Surrogate-model predictions

cubic Ta(110) on top of trigonal AlPO₄(0001) was studied in ML-predicted r²SCAN+rVV10 (remark: this method failed a lab check: work of separation), where its work of separation (WoS) equals 1.98 J/m^2.
Within ML-predicted r²SCAN+rVV10, orthorhombic BaAg₂(011) on top of rhombohedral RbDyS₂(10-14) (remark: this method failed a lab check: work of separation) is found to have a work of separation (WoS) of 0.91 J/m^2.